Surrogate-model predictions

Bi<sub>4</sub>Se<sub>3</sub> (0001) (R-3m)/VB<sub>2</sub> (10-11) (P6/mmm)
functional: estimated r2SCAN+rVV10
work of separation per unit area: 0.78 J m-2

HfB<sub>2</sub> (10-11) (P6/mmm)/SrSn (111) (Cmcm)
functional: estimated r2SCAN+rVV10
work of separation per unit area: 1.73 J m-2

Pm-3m Cu3Au(110) on F-43m BN(100)
functional: estimated r2SCAN+rVV10
remark: this method failed a lab check: work of separation
work of separation per unit area: 2.73 J m-2

P4/mmm Sr2Nb5O9(001) on Cmcm CaAg(001)
functional: estimated r2SCAN+rVV10
work of separation per unit area: 1.57 J m-2

NbIr (100) (P4/mmm)/ZrOS (100) (P2<sub>1</sub>3)
functional: estimated r2SCAN+rVV10
remark: this method failed a lab check: work of separation
work of separation per unit area: 2.75 J m-2

Ru (0001) (P6<sub>3</sub>/mmc)/GaS (0001) (P6<sub>3</sub>/mmc)
functional: estimated r2SCAN+rVV10
remark: this method failed a lab check: work of separation
work of separation per unit area: 1.21 J m-2

film of Ba (110) on SnO<sub>2</sub> (101)
functional: estimated r2SCAN+rVV10
remark: this method failed a lab check: a work of adhesion's change between two substrates
interface separation energy: 3.55 J m-2

Tc (0001) (P6<sub>3</sub>/mmc)/ZnS (0001)A (P6<sub>3</sub>mc) [4H polytype]
functional: estimated r2SCAN+rVV10
remark: this method failed a lab check: work of separation
work of separation per unit area: 1.96 J m-2

Pnma Ru2Si(010) on P4/mmm FeNi(001)
functional: estimated r2SCAN+rVV10
work of separation per unit area: 4.65 J m-2

Pt<sub>2</sub>B (10-10) (P6<sub>3</sub>/mmc)/B<sub>13</sub>C<sub>2</sub> (01-12) (R-3m)
functional: estimated r2SCAN+rVV10
work of separation per unit area: 3.65 J m-2

Al<sub>4</sub>C<sub>3</sub> (0001) (R-3m)/TbN (100) (Fm-3m)
functional: estimated r2SCAN+rVV10
work of separation per unit area: 1.32 J m-2

W<sub>5</sub>Si<sub>3</sub> (110) (I4/mcm)/CsH (100) (Fm-3m)
functional: estimated r2SCAN+rVV10
remark: this method failed a lab check: work of separation
work of separation per unit area: 1.11 J m-2